Within ML-r2SCAN+rVV10, KSbOBr4 (space group P21/m) is found to have a volume of 29 Å³/atom.
Within ML-r²SCAN, VCdB₂ (space group #62) is found to have a volume of 11 Å³/atom.